# Surrogate-model predictions for real and hypothetical materials (not simulated directly)

Formula	Symmetry	System	Method	Result
tetragonal CaCu₂Pb₂Te₄	No. 119	-	ML-r2SCAN+rVV10	cohesive energy Ec 3.5 eV atom⁻¹
monoclinic InSnS₃	No. 12	at 300 K	ML-r2SCAN+rVV10	lattice contribution to the thermal conductivity 1.4 W/m·K
orthorhombic Sr₃InP₃	No. 62	-	ML-DFT-r2SCAN	elastic tensor component C44 29 GPa
trigonal Ti₂CTe₂	No. 164	-	ML-r2SCAN+rVV10	reflection dip wavelength λ_dip 559 nm